Machine-learning estimates for materials that may not exist (not first-principles results):

| crystal | symmetry | method | ω_p [eV] |
|---|---|---|---|
| Al3Ga2Mg | C2/m, No. 12 | ML-r²SCAN | 8.58 |